Estimates from a network trained on simulations for real and hypothetical materials (not first-principles results):

ML-r²SCAN+rVV10 run on Na8HfSb4 in Fd-3m, at 300 K finished: heat-carrier mean free path (median) = 28.0 nm